1. melt-quenched amorphous Ti$_{0.55}$Zr$_{0.45}$O$_2$: ML-r²SCAN+rVV10 (remark: a learned potential made the glass) formation energy -3.48 eV/atom
2. Y$_4$B$_3$C$_4$ (Pnnm): ML-r2SCAN formation energy -0.59 eV per atom
3. C$_{11}$H$_{14}$BrNO$_2$ (P$\bar{1}$): ML-HSE06 estimated band gap 4.30 eV
4. Al$_{0.5}$Ga$_{0.5}$P$_{0.8125}$Sb$_{0.1875}$/In$_{0.25}$Al$_{0.75}$As heterojunction, strained to GaAs (110): ML-HSE06 + SOC (remark: this method failed a lab check) hole barrier from the first layer into the second 0.04 eV
5. C$_{22}$H$_{18}$N$_4$S$_2$ (P$\bar{1}$): ML-r²SCAN+rVV10 formation energy 0.04 eV per atom
6. Co$_2$Cs$_3$Cl$_9$ (P6$_3$/mmc): ML-r²SCAN+rVV10 shear modulus 8.9 GPa
7. (0 0 1)-oriented GaSi$_3$N$_5$ surface (C2/m), from the bulk band edges: ML-HSE06 ionization potential 7.11 eV
8. In0.125Ga0.875As0.6875P0.3125/Si0.71875Ge0.28125 on GaSb(001): ML-HSE06 + SOC (remark: this method failed a lab check) hole barrier from the first layer into the second -0.14 eV
9. melt-quenched amorphous Ge$_{0.68}$Sn$_{0.15}$Ti$_{0.08}$Hf$_{0.09}$O$_2$: ML-r²SCAN+rVV10 (remark: a learned potential made the glass) formation energy -1.98 eV/atom
10. Tc$_3$WPa$_3$ (Cmmm): ML-r2SCAN plasma energy in r2SCAN 3.97 eV
11. Ag$_2$AuIn$_3$ (P$\bar{3}$m1): ML-r2SCAN estimated band gap 0.00 eV
12. Pd$_9$CrAg$_2$ (Imm2): ML-r2SCAN formation energy -0.06 eV per atom